Machine-learning estimates, not calculations

* VRh₃ (110)/YTaO₄ (001) stack: surrogate r2SCAN+rVV10 (remark: this method failed a lab check: work of separation) work of separation 1.65 J m⁻²
* P6/mmm AlB2(0001) on Cmcm ZrSi2(010): surrogate r2SCAN+rVV10 work of separation 3.83 J m⁻²
* Ta₂Ni (211)/NiGe (101) stack: surrogate r2SCAN+rVV10 work of separation 4.47 J m⁻²
* Pt (100)/In₄Te₃ (010) stack: surrogate r2SCAN+rVV10 (remark: this method failed a lab check: work of separation) work of separation 2.01 J m⁻²